# Estimates from a network trained on simulations for known or invented materials

With ML-r²SCAN+rVV10, we obtain for Dy5P3 (P63/mcm, no. 193) a bulk elastic modulus of 89 GPa. With ML-r²SCAN with HSE06 band edges, we obtain for H_i in Al2InBS6 (P21/c, no. 14) (at the defect's most favorable μ limit) (remark: further charges may be stable) an E_form (E_F at midgap) of 1.04 eV. With ML-r²SCAN, with HSE06's ε∞, we obtain for Co2Ti2K8O11 (P212121, no. 19) an ε(0) of 9.0. Calculations on a film of orthorhombic SiS2(010) on cubic Ge(111) with ML-r²SCAN+rVV10 with HSE06 band edges yield a valence band offset (SiS2 relative to Ge) of -2.48 eV. Calculations on Pm-3n W(111) on R-3m CuAlO2(11-20), fit 3 with ML-r²SCAN+rVV10 with HSE06 band edges (remark: this method failed a lab check) yield an n-type SBH of 1.57 eV. With ML-DFT (r2SCAN), we obtain for InAu6La2 (P-3m1, no. 164) a ρ(300 K) of 42.1 μΩ-cm. Calculations on Sr7Ag3SbMo7O32 (Pbcn, no. 60) with ML-hybrid DFT (HSE06) yield an electronic dielectric constant of 3.43. With ML-DFT (r2SCAN), we obtain for an isolated Ba impurity in Bi (elemental bismuth) (Fm-3m, no. 225) a dissolution energy from the elemental solute of -1.73 eV. Calculations on the (010) surface of CaTbO2I (C2/c, no. 15) with ML-r²SCAN+D4 (remark: 4f levels left out) yield an ionization potential of 5.76 eV. Calculations on the (102) surface of HfYGe (I4/mmm, no. 139) with ML-DFT-PBEsol yield a work function Φ of 3.62 eV. Calculations on a film of trigonal MgCl2(0001) on cubic GaAs(111)B, coincidence cell 2 with ML-r²SCAN+rVV10 with HSE06 band edges yield a valence band offset (MgCl2 relative to GaAs) of -4.70 eV. With ML-r²SCAN+rVV10 with HSE06 band edges, we obtain for Pm-3m YZn(100) on I-42m Cu2ZnSiN4(001) (remark: this method failed a lab check) an n-type SBH of 0.57 eV.